Rough figures, taken from calculations and perturbed at random

Q: What does approximate HSE06 give for Be on Ga's site next to Cu on Ga's site in zinc-blende GaAs?
A: The energy of the -1/-2 transition above the valence band top is 0.69 eV.

Task: estimate the approximate HSE06 result for a single La atom replacing Zr with the V_O defect as its nearest neighbour in monoclinic ZrO2 (P21/c).
Answer: transition level above valence band (-1/-2) 5.29 eV

Q: What does approximate HSE06 give for Zr substituting for Sc with a single O vacancy as its nearest neighbour in bixbyite Sc2O3?
A: The ε(-1/-2) referenced to the valence band edge is 5.85 eV.

Task: estimate the approximate HSE06 result for Mg on Si's site next to interstitial F in low quartz (SiO2) (remark: Mg_Si–F_i(-3) may not be converged; Mg_Si–F_i can rearrange into a lower defect).
Answer: transition level above valence band (-2/-3) 4.97 eV

Task: estimate the approximate HSE06 result for the nearest-neighbour configuration of the Li-on-Ga substitution and As substituting for N in wurtzite GaN (remark: As_N–Li_Ga can rearrange into a lower defect).
Answer: 0/-1 level relative to the VBM 1.42 eV

Task: estimate the approximate HSE06 result for Ga at an Al site paired with a S_N substitution in wurtzite AlN (P63mc).
Answer: 0/-1 ionization level above the VBM 5.54 eV

Task: estimate the approximate HSE06 result for Si on Hf's site next to a vacancy of Hf in monoclinic HfO2 (remark: the host may rearrange around Si_Hf–v_Hf(0); Si_Hf–v_Hf can rearrange into a lower defect).
Answer: position of the 0/-3 level above the VBM 1.92 eV

Q: What does approximate HSE06 give for the nearest-neighbour pair of one O atom in an interstitial position and the Te_Si substitutional defect in diamond cubic Si?
A: The +1/0 charge-state transition energy above the VBM is 1.34 eV.

Task: estimate the approximate HSE06 result for the nearest-neighbour pair of the Al_Ti substitutional defect and Nb occupying one Ti site in rutile TiO2 (remark: sensitive to the host's soft mode).
Answer: position of the +2/+1 level above the VBM 0.71 eV

Q: What does approximate HSE06 give for a nearest-neighbor pair of an Y_Al substitution and Y on the Al site in sapphire (Al2O3)?
A: The +1/0 level relative to the VBM is 0.85 eV.

Task: estimate the approximate HSE06 result for a nearest-neighbor pair of Mo in place of one In atom and C replacing an O atom in bixbyite In2O3 (remark: C_O–Mo_In(+6) has rearranged away from the named sites; C_O–Mo_In(+6) may not be converged; the host may rearrange around C_O–Mo_In(+6); a level of C_O–Mo_In may be missing).
Answer: ε(+6/+3) referenced to the valence band edge 0.93 eV

Task: estimate the approximate HSE06 result for the N_O-Zr_La pair in A-type La2O3.
Answer: ε(+3/0) referenced to the valence band edge 2.2 eV

Q: What does approximate HSE06 give for Al on Zn's site next to a vacancy of O in wurtzite ZnO?
A: The transition level above valence band (+3/+1) is 1.76 eV.

Task: estimate the approximate HSE06 result for La on Zr's site next to a vacancy of O in Hf0.5Zr0.5O2 in hafnia's polar orthorhombic form, with Hf and Zr in alternate (001) planes.
Answer: (0/-1) level measured from the valence band maximum 4.89 eV

Task: estimate the approximate HSE06 result for C on As's site next to a vacancy of Al in zinc-blende AlAs (remark: C_As–v_Al can rearrange into a lower defect).
Answer: -2/-3 level, VBM-referenced 1.48 eV

Q: What does approximate HSE06 give for zirconium substituting for gallium beside substitutional iron on the gallium sublattice in β-Ga2O3?
A: The transition level above valence band (+1/0) is 2.77 eV.

Task: estimate the approximate HSE06 result for C on N's site next to Ti on Si's site in β-Si3N4.
Answer: thermodynamic 0/-1 level above the valence band 1.68 eV

Q: What does approximate HSE06 give for an empty In lattice site adjacent to substitutional O on the P site in zinc-blende InP (remark: O_P–v_In(+4) can rearrange into a lower defect; the host may rearrange around O_P–v_In(+4); O_P–v_In(+2) can rearrange into a lower defect; O_P–v_In can rearrange into a lower defect; the host may rearrange around O_P–v_In(+2); at or just beyond a band edge in HSE06)?
A: The transition level above valence band (+4/+2) is -0.24 eV.

Q: What does approximate HSE06 give for a complex of substitutional Mo on the W site and N on the S sublattice at nearest-neighbour separation in tungstenite (WS2) (P63/mmc)?
A: The 0/-1 level relative to the VBM is 0.38 eV.

Q: What does approximate HSE06 give for a complex of B replacing a Si atom and Be on the Si site in 4H-SiC?
A: The transition level above valence band (-2/-3) is 2.76 eV.

Q: What does approximate HSE06 give for a nearest-neighbor pair of P in place of one Te atom and Ag on the Cd site in zinc-blende CdTe (F-43m) (remark: the host may rearrange around Ag_Cd–P_Te(0))?
A: The transition level above valence band (0/-1) is 1.29 eV.

Task: estimate the approximate HSE06 result for N replacing an O atom in cassiterite (SnO2).
Answer: transition level above valence band (0/-1) 2.09 eV